{"formula": "junction between β-Ga₁.₇₅In₀.₂₅O₃ and β-Ga₀.₅Al₁.₅O₃ on β-Al₀.₂₅In₀.₅Ga₁.₂₅O₃(010)", "xc": "an ML model of a dielectric-dependent hybrid + spin-orbit coupling", "remark": "this method failed a lab check", "hole barrier from the first layer into the second [eV]": 0.10}
{"formula": "junction between BaZrO₃ and YLuO₃ on Ba₀.₅Sr₀.₅ZrO₃(001)", "xc": "an ML model of a dielectric-dependent hybrid + spin-orbit coupling", "remark": "this method failed a lab check", "hole barrier from the first layer into the second [eV]": -0.68}
{"formula": "junction between β-AlGa₀.₅In₀.₅O₃ and β-Al₀.₅In₀.₂₅Ga₁.₂₅O₃ on β-Al₀.₅Ga₁.₅O₃(010)", "xc": "an ML model of a dielectric-dependent hybrid + spin-orbit coupling", "remark": "this method failed a lab check", "hole barrier from the first layer into the second [eV]": -0.12}
{"formula": "junction between Pb₀.₅Sr₀.₅TiO₃ and Ag₀.₅K₀.₅NbO₃ on Ba₀.₅Pb₀.₅TiO₃(001)", "xc": "an ML model of a dielectric-dependent hybrid + spin-orbit coupling", "remark": "this method failed a lab check", "hole barrier from the first layer into the second [eV]": 0.62}
{"formula": "junction between SrTi₀.₅Sn₀.₅O₃ and NaSbO₃ on KTaO₃(001)", "xc": "an ML model of a dielectric-dependent hybrid + spin-orbit coupling", "remark": "this method failed a lab check", "hole barrier from the first layer into the second [eV]": 0.32}
{"formula": "junction between LaScO₃ and KTaO₃ on Sr₀.₅Pb₀.₅HfO₃(001)", "xc": "an ML model of a dielectric-dependent hybrid + spin-orbit coupling", "remark": "this method failed a lab check", "hole barrier from the first layer into the second [eV]": -0.13}
{"formula": "junction between CaGe₀.₅Ti₀.₅O₃ and SrSnO₃ on GdScO₃(001)", "xc": "an ML model of a dielectric-dependent hybrid + spin-orbit coupling", "remark": "this method failed a lab check", "hole barrier from the first layer into the second [eV]": 0.65}
{"formula": "junction between β-Al₁.₂₅In₀.₂₅Ga₀.₅O₃ and β-Al₀.₇₅In₀.₅Ga₀.₇₅O₃ on β-AlIn₀.₂₅Ga₀.₇₅O₃(001)", "xc": "an ML model of a dielectric-dependent hybrid + spin-orbit coupling", "remark": "this method failed a lab check", "hole barrier from the first layer into the second [eV]": -0.35}